Estimated by a model fitted to DFT

estimated r2SCAN+rVV10 gives the hexagonal WC(10-10)/tetragonal Ca4Sb2O(001) interface (remark: this method failed a lab check: work of separation) a work of separation per unit area of 1.21 J m⁻². estimated r2SCAN+rVV10 gives the tetragonal WB(001)/chalcopyrite CuBS2(103) interface (remark: this method failed a lab check: work of separation) a work of separation per unit area of 1.37 J m⁻². estimated r2SCAN+rVV10 predicts that Fm-3m Au(100) on Pnma Sb2Se3(101) (remark: this method failed a lab check: work of separation) has a work of separation per unit area of 0.87 J m⁻². estimated r2SCAN+rVV10 predicts that the tetragonal Ta2Se(001)/grossite CaAl4O7(11-1) interface (remark: this method failed a lab check: work of separation) has a work of separation per unit area of 0.32 J m⁻².